Machine-learning estimates, not calculations

Q: What does surrogate HSE06 give for migration of the As interstitial in 3C-silicon carbide (-1 charge state)?
A: The migration barrier is 1.8 eV.